Rough figures, taken from calculations and perturbed at random

Q: What does approximate r²SCAN give for interstitial Au (Au_i) diffusion in β-N4Si3 (P63/m) (q = -1)?
A: The migration barrier (along [0 0 1]) is 0.27 eV.

Q: What does approximate r²SCAN give for S migration by the interstitial mechanism in Si2N2O (Cmc21) (orthorhombic, charge -2)?
A: The migration barrier (along [0 0 1]) is 1.2 eV.

Q: What does approximate r²SCAN give for interstitial H (H_i) diffusion in AlAs (q = -1)?
A: The migration barrier (in all three dimensions) is 1.04 eV.

Q: What does approximate r²SCAN give for interstitial P (P_i) diffusion in Ge (q = +1)?
A: The migration barrier (in all three dimensions) is 0.36 eV.

Q: What does approximate r²SCAN give for vacancy-assisted diffusion of substitutional In on Y sites in bixbyite O3Y2 (Ia-3) (q = -3)?
A: The migration barrier (in all three dimensions) is 2.62 eV.

Task: estimate the approximate r²SCAN result for vacancy-assisted diffusion of substitutional Cl on O sites in bixbyite In2O3 (Ia-3) (q = +3).
Answer: migration barrier (in all three dimensions) 1.76 eV

Task: estimate the approximate r²SCAN result for interstitial N (N_i) diffusion in ordered crystalline GaInO4Zn (P2/m) (q = +3).
Answer: migration barrier (along [0 1 0]) 0.85 eV

Q: What does approximate r²SCAN give for S migration by the interstitial mechanism in ZrSiO4 (I41/amd) (zircon-type, charge -2) (remark: In r2SCAN a form with the displaced host atom further from the guest, or the host further rearranged, lies up to 0.7 eV below the lowest compact form)?
A: The migration barrier (along [0 0 1]) is 0.33 eV.

Q: What does approximate r²SCAN give for Na migration by the interstitial mechanism in Al2O3 (R-3c) (corundum, charge +1)?
A: The migration barrier (within the (0 0 1) plane) is 2.61 eV.

Q: What does approximate r²SCAN give for vacancy-assisted diffusion of substitutional Sn on Zn sites in TeZn (q = 0)?
A: The migration barrier (in all three dimensions) is 1.32 eV.

Task: estimate the approximate r²SCAN result for interstitial Be (Be_i) diffusion in Si (q = +2) (remark: The lowest form's or the saddle's largest moves, in the smaller cell and then in HSE06, add up to over 0.8 Å, so HSE06's value is less sure).
Answer: migration barrier (in all three dimensions) 0.09 eV

Q: What does approximate r²SCAN give for vacancy-assisted diffusion of substitutional Cu on Rh sites in Rh?
A: The migration barrier (in all three dimensions) is 1.36 eV.

Q: What does approximate r²SCAN give for interstitial K (K_i) diffusion in zinc blende BN (F-43m) (q = +1)?
A: The migration barrier (in all three dimensions) is 1.2 eV.

Task: estimate the approximate r²SCAN result for vacancy-assisted diffusion of substitutional Ti on Zr sites in monoclinic O2Zr (P21/c) (q = -4).
Answer: migration barrier (along [0 0 1]) 2.47 eV

Task: estimate the approximate r²SCAN result for He migration by the interstitial mechanism in SrTiO3 (I4/mcm) (tetragonal, charge 0).
Answer: migration barrier (in all three dimensions) 1.07 eV

Q: What does approximate r²SCAN give for C migration by the interstitial mechanism in NiSi2 (Fm-3m) (fluorite-type)?
A: The migration barrier (in all three dimensions) is 0.68 eV.

Task: estimate the approximate r²SCAN result for interstitial W (W_i) diffusion in rutile GeO2 (P42/mnm) (q = +3, unpaired electrons: 1).
Answer: migration barrier (along [0 0 1]) 2.56 eV